Estimates from a network trained on simulations for possibly hypothetical materials.

Compound; Space group; Case; Theory; Result
La4ZnO4TeSe2; I-4m2; at 300 K; ML-r2SCAN; lattice contribution to thermal conductivity in the isotopically pure limit 5 W/mK
Ag₂InGaTe₂S₂; P1, No. 1; -; ML-r2SCAN; mean κ_lat at 300 K with no phonon–isotope scattering (r2SCAN phonon BTE) 0.8 W/mK
CaFeTi(PO₄)₃; R3c, No. 161; for T = 300 K; ML-r²SCAN+U; lattice contribution to thermal conductivity in the isotopically pure limit 1.8 W/mK
Mn2Sb2PtO10; P2/m; at 300 K; ML-r²SCAN+U; lattice contribution to thermal conductivity in the isotopically pure limit 17 W/mK
Y₃RuO₇; C222₁, No. 20; for T = 300 K; ML-r2SCAN; lattice contribution to thermal conductivity in the isotopically pure limit 2.3 W/mK
AlNb₃O₆; P-62m, No. 189; temperature: 300; ML-r2SCAN; mean κ_lat at 300 K with no phonon–isotope scattering (r2SCAN phonon BTE) 30 W/mK
SeCdS₂; P-4m2, No. 115; temperature: 300; ML-r²SCAN+rVV10; mean κ_lat at 300 K with no phonon–isotope scattering (r2SCAN phonon BTE) 2.5 W/mK
MgGeF6; R-3; at 300 K; ML-r2SCAN; lattice contribution to thermal conductivity in the isotopically pure limit 8 W/mK
Ta₇Mn₄FeO₂₇; P2₁/c, No. 14; for T = 300 K; ML-r²SCAN+U; lattice contribution to thermal conductivity in the isotopically pure limit 7 W/mK
Mg₁₅Ni₁₆PdO₃₂; I4/mmm, No. 139; for T = 300 K; ML-r²SCAN+U; lattice contribution to thermal conductivity in the isotopically pure limit 25 W/mK
Sr₂GaSbO₆; P-1, No. 2; temperature: 300; ML-r2SCAN; mean κ_lat at 300 K with no phonon–isotope scattering (r2SCAN phonon BTE) 2.8 W/mK
CsAuSe₃; C2/c, No. 15; -; ML-r²SCAN+rVV10; mean κ_lat at 300 K with no phonon–isotope scattering (r2SCAN phonon BTE) 0.4 W/mK